# Neural-network predictions (not simulated directly)

[ML-HSE] SrClF (P4/nmm, tetragonal), (100) facet, from the bulk band edges: E_vac − E_VBM = 7.48 eV
[ML-HSE] Al₂Bi₂Ca₃O₃ (R32, rhombohedral), (10-14) facet, from the bulk band edges: E_vac − E_VBM = 4.04 eV
[ML-r²SCAN] ScAuO₃ (Cmmm, orthorhombic), (151) facet, from the bulk band edges: E_vac − E_VBM = 6.28 eV
[ML-HSE] Sr₂Cu₂Ca₃As₄ (P-3m1, trigonal), (0001) facet, from the bulk band edges: E_vac − E_VBM = 1.81 eV
[ML-r²SCAN] InY₂SbO₇ (Cmmm, orthorhombic), (131) facet, from the bulk band edges: E_vac − E_VBM = 6.58 eV
[ML-HSE] GeSbSe (Pnna, orthorhombic), (001) facet, from the bulk band edges: E_vac − E_VBM = 5.81 eV
[ML-HSE] HfTeO₅ (Cc, monoclinic), (010) facet, from the bulk band edges: E_vac − E_VBM = 9.05 eV
[ML-HSE] ZrMgSe₃ (R3c, rhombohedral), (11-20) facet, from the bulk band edges: E_vac − E_VBM = 6.42 eV